Surrogate-model predictions for possibly hypothetical materials

- RuOsTe4 [P212121]: ML-DFT-r2SCAN electronic dielectric constant 18.3